At the ML-r2SCAN+U and PBEsol+U level, SrLiCaMn6N2F12 (P-1) shows an optical dielectric constant of 3.28.
According to ML-r²SCAN, Ba2Ga2Pb2P (P3m1, trigonal) has a modulus of elasticity in shear of 20.4 GPa.
At the ML-r²SCAN level, MgInAlSe4 (I-4, tetragonal) shows a modulus of elasticity in shear of 18.3 GPa.
According to ML-r2SCAN+rVV10 with HSE06 band edges, I4/mmm TiAl3(112) on Pa-3 FeS2(100) (remark: this method failed a lab check) has an n-type barrier height of 0.42 eV.
At the ML-r²SCAN level, the (160) surface plane of HoO(NO3) (Aem2, orthorhombic) (remark: 4f levels left out) shows an ionization energy of 7.61 eV.
At the ML-r²SCAN level, the YGa6 (100) surface (P4/nbm, tetragonal) shows a surface energy per unit area of 0.82 J m-2.
At the ML-r²SCAN level, amorphous Si0.83Pb0.17O1.83 (remark: a learned potential made the glass) shows a static dielectric constant of 5.74.
At the ML-HSE level, BaSr2Si3O9 (P-4m2, tetragonal) shows an optical dielectric constant of 2.68.
According to ML-r²SCAN, a neutral U vacancy in UNi (P-6m2) (U-rich) has a formation energy of 2.05 eV.
At the ML-DD-r2SCANH with spin-orbit coupling level, (NH4)2Fr3Al4NbF22 (P1, triclinic) shows an estimated E_gap of 9.71 eV.
According to ML-r²SCAN, the P impurity in Mo at T = 800 K has a free energy change per solute atom on segregation from the bulk to grain boundaries of -1.77 eV.
According to an ML model of a dielectric-dependent hybrid+SOC, the interface of PbZrxSn1−xO3 (x = 0.25) with barium stannate, coherently strained to (001)-oriented LaSc0.5In0.5O3 (remark: this method failed a lab check) has a valence band offset E_v(PbZr0.25Sn0.75O3) − E_v(BaSnO3) of 1.02 eV.
At the ML-r²SCAN level, the (01-11) surface of Ti3Co2Ir (P-3m1) shows a surface energy per unit area of 2.54 J m-2.
According to ML-r2SCAN+rVV10, BaNa2Nb2Al4SnO14 (P1, triclinic) has a ΔH_f of -2.91 eV per atom.
At the ML-r2SCAN with HSE06 band edges level, a vanadium disilicide/aluminum nitride (10-10) Schottky junction (remark: this method failed a lab check) shows an n-type barrier height of 2.33 eV.
According to ML-r²SCAN, the InAlCl4 (010) surface (P21/c, monoclinic) has an ionization energy of 7.22 eV.
According to ML-r2SCAN+rVV10 with HSE06 band edges, In vacancy in FrInP2S7 (C2) (remark: further charges may be stable) has a (0/1-) charge transition level above the VBM of 0.99 eV.
At the ML-r2SCAN+rVV10 with HSE06 band edges level, Te replacing Br in Cs5AgBr4 (I4/mmm, tetragonal) (remark: further charges may be stable) shows a (0/1-) charge transition level above the VBM of 0.68 eV.
At the ML-r2SCAN+rVV10 level, amorphous Ga39Se36S25 (remark: a learned potential made the glass) shows a modulus of elasticity of 38.6 GPa.
At the ML-r2SCAN+rVV10 level, bilayer PdI2Cl6 (remark: this method failed a lab check) shows an ideal work of separation of 0.245 J m-2.
At the ML-r²SCAN level, MgNiPt6 (P4/mmm, tetragonal) shows an estimated E_gap of 0.00 eV.
According to ML-r2SCAN+rVV10 with HSE06 band edges, a gold(I) bromide (001)/potassium uranate (001) junction has a valence band offset E_v(AuBr) − E_v(K2UO4) of -0.25 eV.
According to ML-r²SCAN, NaCuSb (F-43m) has a resistivity ρ at 300 K of 12.0 μΩ cm.
According to ML-r2SCAN+rVV10, the potassium (110)/thorium dioxide (110) (fluorite structure) interface (remark: this method failed a lab check) has a work of separation W_sep of 0.59 J m-2.